ML-DFT (r2SCAN) predicts that SnHg6Pb2O12 (Pbam) has an E_f of -0.73 eV per atom.

ML-r²SCAN+U+rVV10 gives La3Fe3SbO10 (P23) a G-modulus of 46.1 GPa.

ML-r²SCAN+rVV10 gives InPSe₂S₂ (P-4) a predicted bandgap energy of 2.18 eV.

ML-hybrid DFT (HSE06) gives Co₂Ga (Pbcn) a predicted bandgap energy of 0.00 eV.

ML-PBEsol+SOC gives La₆Sn₃O₂ (I4/mmm) an electrical resistivity at 300 K of 79 uOhm cm.

an ML model of a dielectric-dependent hybrid+SOC predicts that the β-AlGaO₃/β-In₀.₅Al₁.₅O₃ interface (substrate: β-Ga₂O₃(010)) (remark: this method failed a lab check) has a conduction band step from β-AlGaO₃ to β-Al₁.₅In₀.₅O₃ of -0.29 eV.

ML-DFT (r2SCAN) predicts that Cd₂AsCl₂ (P2₁/c) has an electronic part of the relative permittivity at the r²SCAN level of 5.58.

ML-r²SCAN+U and HSE06 gives VCr₇O₂F₂₂ (C2) an ε(0) of 6.13.

ML-r²SCAN, quasi-harmonic to first order gives Y3Th3PaO13 (R3) a r2SCAN-calculated average linear thermal expansivity at T = 300 K of 8.6 10⁻⁶/K.

ML-r²SCAN+rVV10 predicts that KTl2SbCl6 (R3) has a hole effective mass of 5.0 m₀.

ML-r²SCAN+U gives Mn3Zn2TcNiO14 (P21/m) an electron band mass of 4.7 m₀.

ML-r²SCAN with hybrid band edges predicts that an a-Zn₀.₉Zr₀.₁O₁.₁ gate dielectric on Si (remark: a learned potential made the glass; this method failed a lab check) has a conduction-edge offset (Zn₀.₉Zr₀.₁O₁.₁ minus Si) of -0.66 eV.